Estimates, from a fitted model

Columns: ML-estimated polycrystalline bulk modulus [GPa]; ML-estimated Young's modulus E [GPa]; ML-estimated Debye characteristic temperature [K]; ML-estimated thermal conductivity [W/mK]
Mo3Sb6Te | 112 150 280 3.73
Mg0.9Mn0.1O | 162 270 850 9.9
Ti6AlSiB4 | 167 310 730 26.5
Nb3F0.45Sn0.45 | 180 190 300 8.9
As2Sn | 51 74 240 15.0
YbCrGe | 73 100 250 4.22
SbS2 | 29.3 42 220 2.02
K2Sr2Ti2MoO9 | 109 150 470 2.04
CeBr2O6N2 | 21.2 26 190 1.39
Ca2P | 49.1 69 360 3.45
Ca2MgC2O7 | 87 90 520 2.62
ErCu3Se2BrO8 | 59 76 300 1.96
cubic HfCo3 [Pm-3m, no. 221] | 180 170 330 37.9
LaRu4Al12 | 125 190 430 5.7
Li0.97N0.03HoSn | 59 100 290 2.44
Y0.25Tb0.75 | 38.9 56 180 8.1
SnMnCu | 72 100 280 25.2
Fe0.65Mn0.35 | 130 200 440 17.7
Sr2LiAlB4O10 | 72 100 480 1.99
CrLiO8Si3 | 91 130 610 2.95
TbP6 | 61 90 380 4.26
HgSe0.9S0.1 | 56 39 140 0.66
Li2WO6H4 | 27.9 41 330 1.64
MnW8 | 303 370 360 42.4